Output of a DFT surrogate for possibly hypothetical materials:

Calculations on Sr₂ZnBiN [#11] with ML-r2SCAN+rVV10 yield a F_vib including zero-point energy at 100 K of 24.9 meV per atom. Calculations on Zr₂SnSi [#11] with ML-r2SCAN yield a F_vib including zero-point energy at 100 K of 33.6 meV per atom. Calculations on Ag2GaAlO4 [I-4] with ML-r2SCAN yield a F_vib including zero-point energy at 100 K of 57.2 meV per atom. Calculations on CaIr₂O₆ [#162] with ML-r2SCAN yield a F_vib including zero-point energy at 100 K of 65.9 meV per atom. Calculations on AlI2 [Fm-3m] with ML-r2SCAN yield a F_vib including zero-point energy at 100 K of 10.2 meV per atom. Calculations on Sr2CaTe3 [Immm] with ML-r2SCAN+rVV10 yield a F_vib including zero-point energy at 100 K of 11.8 meV per atom. Calculations on Ag₃Nb₃O₆(BO₃)₂ [#157] with ML-r2SCAN yield a F_vib including zero-point energy at 100 K of 71.8 meV per atom. Calculations on Tl₂CdSnTe₄ [#121] with ML-r2SCAN yield a F_vib including zero-point energy at 100 K of 0.2 meV per atom. With ML-r2SCAN, we obtain for Mg₂Te₃O₈ [#15] a F_vib including zero-point energy at 100 K of 64.7 meV per atom. With ML-r2SCAN, we obtain for Na3Li2AtO6 [C2/m] a F_vib including zero-point energy at 100 K of 58.9 meV per atom. Calculations on CuCa₂O₃ [#12] with ML-r2SCAN yield a F_vib including zero-point energy at 100 K of 54.5 meV per atom. Calculations on Y₁₅Al₃Bi₂O₃₀ [#58] with ML-r2SCAN+rVV10 yield a F_vib including zero-point energy at 100 K of 61.8 meV per atom.